Surrogate-model predictions

formula & symmetry & system & method & result \\
\hline
wurtzite GaN & - & complex formed by As substituting for Ga and a vacant N site & ML-HSE & binding energy (positive if they attract) (between neutral defects) 1.93 eV \\
HfO2 & Pca21 & In on Hf's site next to Lu on Hf's site & ML-estimated HSE & binding energy (positive if they attract) (In_Hf(0) + Lu_Hf(0) → In_Hf–Lu_Hf(0)) 0.79 eV \\
4H-SiC & - & complex formed by S substituting for C and the Fe interstitial & surrogate HSE & binding energy (positive if they attract) (between neutral defects) 0.57 eV \\
alpha-Al$_{2}$O$_{3}$ & R$\bar{3}$c & complex formed by Be substituting for Al and Ge substituting for Al & ML-predicted HSE & binding energy (positive if they attract) (between neutral defects) 5.48 eV \\